Estimated by a model fitted to DFT

* 4H-SiC, vanadium at the carbon position next to a vacancy on the silicon sublattice: surrogate hybrid DFT (HSE06) (remark: shallow levels aren't counted) E(−/2−) - E<sub>VBM</sub> 2.3 eV
* diamond, nearest-neighbor pair of a Cu atom at an interstitial site and H at a C site: ML-HSE06 (remark: shallow levels aren't counted) position of the 0/-2 level above the VBM 2.97 eV
* monoclinic HfO2, complex of arsenic at a hafnium site and silicon on the hafnium site: surrogate HSE06 (remark: shallow levels aren't counted) ε(-3/-4) above the valence band maximum 5.18 eV
* wurtzite GaN, W on the Ga sublattice paired with Fe substituting for Ga at nearest-neighbour distance: ML-estimated HSE06 (remark: shallow levels aren't counted) E(+2/+1) − E_VBM 1.84 eV
* silicon, H_i-Ni_i pair: ML-estimated HSE06 (remark: shallow levels aren't counted) +1/-1 charge-state transition energy above the VBM 0.63 eV
* hexagonal La2O3, Sr occupying one La site and the Te-on-O substitution on neighbouring sites: estimated HSE06 (remark: shallow levels aren't counted) transition level above valence band (+1/-1) 2.08 eV
* β-Ga2O3, 1NN complex of the C_O substitutional defect with Fe on the Ga sublattice: surrogate HSE06 (remark: shallow levels aren't counted) ε(+3/0) referenced to the valence band edge 2.5 eV
* Hf0.5Zr0.5O2 in hafnia's polar orthorhombic form, with Hf and Zr in alternate (001) planes, vacant Zr site and N occupying one O site on neighbouring sites: surrogate HSE06 (remark: shallow levels aren't counted) +3/+1 thermodynamic level (from VBM) 1.88 eV
* sapphire (Al2O3), Li-on-Al substitution next to a single Fe atom replacing Al: ML-HSE06 (remark: shallow levels aren't counted) transition level above valence band (-2/-3) 5.35 eV
* bixbyite In2O3, Al_In substitutional defect directly beside Y occupying one In site: surrogate HSE06 (remark: shallow levels aren't counted) ε(+1/0) above the valence band maximum 0.51 eV